crystal & space group & system & functional & remark & result \\
\hline
GaN covered by a-Sc$_{0.6}$Sn$_{0.4}$O$_{1.7}$ & - & - & ML-r²SCAN with hybrid band edges & a learned potential made the glass; this method failed a lab check & conduction-band edge of Sc$_{0.6}$Sn$_{0.4}$O$_{1.7}$ above that of GaN 0.3 eV \\
Yb3Si5 on CdTe(001) & - & - & ML-r²SCAN with HSE06 band edges & this method failed a lab check & n-type Schottky barrier 0.0 eV \\
CaAl$_{2}$SiS$_{6}$ & P1 & Si$_{Al}$ center & ML-r²SCAN with HSE06 band edges & further charges may be stable & transition level ε(+/0) measured from the VBM 3.1 eV \\
amorphous SiO2/HfO2 with an oxide layer of 50% Ga and 50% Ba & - & - & ML-r²SCAN & a learned potential made the glass; this method failed a lab check; the HfO2 is largely crystalline & V$_{th}$ shift -0.75 V \\
La$_{2}$Ni$_{23}$Te$_{36}$ & P1 & - & ML-r²SCAN+rVV10 & - & estimated E$_{g}$ 0.0 eV \\
Er$_{5}$Si$_{3}$ contact on Si (111), with Se segregated at the interface & - & - & ML-r²SCAN with HSE06 band edges & this method failed a lab check; 4f levels left out & n-type Schottky barrier 0.3 eV \\
Zr$_{6}$FeP$_{2}$ & P$\bar{6}$2m & - & ML-r²SCAN & - & bulk resistivity at room temperature 81 μΩ cm \\
C2H6CdO6 & P-1 & - & ML-HSE06 & - & estimated E$_{g}$ 6.4 eV \\
Cr (110)/RuO$_{2}$ (100) stack & - & - & ML-r²SCAN+rVV10 & this method failed a lab check & work of separation (WoS) 4.4 J/m^2 \\
CdSe$_{0.6875}$S$_{0.3125}$/Al$_{0.75}$In$_{0.25}$As heterostructure on InAs(001) & - & - & ML-HSE06 + SOC & this method failed a lab check & conduction-band edge of In$_{0.25}$Al$_{0.75}$As above that of CdS$_{0.3125}$Se$_{0.6875}$ 0.8 eV \\
Ba$_{2}$Zn$_{3}$Fe$_{7}$Sn$_{2}$Ir$_{4}$ & R3m & - & ML-r²SCAN & - & E$_{f}$ -0.2 eV/atom \\
Ag(111) on BN(110) (zinc blende structure) & - & - & ML-r²SCAN+rVV10 with HSE06 band edges & - & n-type Schottky barrier 2.1 eV \\